Values estimated by a neural network for materials that may not exist (not first-principles results):

We ran ML-r2SCAN meta-GGA on the Nb₃Ga/ZnS(001) contact and found that its specific interfacial energy is 0.32 J/m2.
When a samarium dopant on a cadmium site in AgCd₂InSe₄ (I4̄2m) is calculated with ML-HSE06 hybrid DFT (remark: further charges may be stable; 4f levels left out), the transition level ε(1+/0) measured from the VBM is 1.20 eV.
When crystalline Pd3V on amorphous ZrO2 is calculated with ML-r2SCAN meta-GGA (remark: a learned potential made the glass), the W_sep (unrelaxed) is 2.32 J/m2.
We ran ML-r2SCAN meta-GGA on SrCaHf2O6 (Imm2) and found that its r2SCAN high-frequency relative permittivity is 4.08.
When ZnP₄O₆Cl₁₀ (P1̄) is calculated with ML-HSE06 hybrid DFT, the estimated bandgap is 5.93 eV.
When the AuIn₂/ZnTe(001) contact is calculated with ML-r2SCAN with HSE06 band edges (remark: this method failed a lab check), the n-type barrier height is 1.20 eV.
When Ti₂RuSe₄ (C2/m) is calculated with ML-HSE06 hybrid DFT, the estimated bandgap is 0.00 eV.
When LiCaAlF6 (P-31c) is calculated with ML-r2SCAN+U+rVV10, the bulk modulus B is 77 GPa.
We ran ML-r2SCAN+rVV10 on non-crystalline (Al₂O₃)₀.₇₃(Na₂O)₀.₂₇ (remark: a learned potential made the glass) and found that its formation energy is -3.02 eV per atom.
We ran ML-r2SCAN meta-GGA on NiAg5 (Cm) and found that its plasma frequency is 6.08 eV.
When BaTiGePN₅ (P2₁2₁2₁) is calculated with ML-r2SCAN+rVV10, the bulk modulus B is 133 GPa.
We ran ML-r2SCAN+U on Er₂Co(SO₄)₂(TeO₃)₂ (P1̄) and found that its shear modulus μ is 31.0 GPa.